Within ML-r2SCAN+rVV10, GeSr2Zn2Si2 (R-3m) is found to have a resistivity–mean free path product along the worst axis of 113 ×10⁻¹⁶ Ω m².